# ML estimates (not first-principles results)

ML-r²SCAN gives monoclinic Cs₃ZnPd₂Pt₈ [#12] a plasma frequency of 2.65 eV. ML-r²SCAN gives the neutral zirconium vacancy in tetragonal Zr₂ScPd [#123] (under zirconium-rich conditions) a formation energy of 2.06 eV. an ML model of a dielectric-dependent hybrid + spin-orbit coupling predicts that the K₀.₅Ag₀.₅NbO₃/NaTaO₃ heterojunction, coherently strained to (001)-oriented SrTiO₃ (remark: this method failed a lab check) has an electron barrier from the first layer into the second of 1.02 eV. ML-r2SCAN+rVV10 predicts that cubic RuSn₂H₆ [#225] has a hole mass of 0.65 m_e. ML-r²SCAN gives the (010) surface of VSbTe [P21/c] (from the bulk band edges) an ionization potential of 4.80 eV. ML-r²SCAN gives CaFe2NiAg2F12 [C2] an electronic permittivity of 2.71. ML-r²SCAN gives GaN(0001) with a HfPd₃ overlayer an interface energy of 1.67 J/m². ML-r2SCAN+rVV10 predicts that In(101) on LiYF4(112) (scheelite structure) (remark: this method failed a lab check) has a work of separation of 0.28 J/m². an ML model of the study of a defect (r2SCAN, against HSE06's band edges) gives Ga on Si's site in Mg2Si2As3P [C2] (remark: further charges may be stable) a defect's formation energy in mid-gap, under the growth that favours it of 0.51 eV. ML-r²SCAN predicts that the (201) surface of Mg5B2 [Pmmm] has a work function of 3.64 eV. ML-r2SCAN+rVV10 predicts that triclinic Se₄H₄As₂O₃ [#1] has a predicted band gap of 2.11 eV. ML-r2SCAN+rVV10 with HSE06 band edges gives the cubic In₂O₃(110)/hexagonal BN(0001) interface a valence offset (film less substrate) of -0.44 eV.